Estimates from a network trained on simulations for possibly hypothetical materials (not simulated directly):

ML-r²SCAN gives Y10Cu3Bi3 (P-62m) a plasma frequency of 1.81 eV.